{"formula": "orthorhombic Zr-Mn-Cr-Fe compound Zr11Mn33Cr6Fe12", "sg": "Imm2", "xc": "ML-r2SCAN", "predicted bandgap energy [eV]": 0.0}
{"formula": "Pmmn TaNi3(001) on Pnma Ca2Ge(001), fit 2", "xc": "ML-r2SCAN+rVV10", "remark": "this method failed a lab check", "ideal work of separation [J/m2]": 2.3}
{"formula": "trigonal InSiTe3", "sg": "P-31m", "case": "substitutional I on the Te site, growth conditions giving the lowest defect formation energy", "xc": "ML-r2SCAN+rVV10 with HSE06 band edges", "remark": "further charges may be stable", "midgap formation energy [eV]": 0.7}
{"formula": "tetragonal Mg-Ir-In compound MgIrIn", "sg": "P42/mmc", "xc": "ML-r2SCAN", "predicted bandgap energy [eV]": 0.0}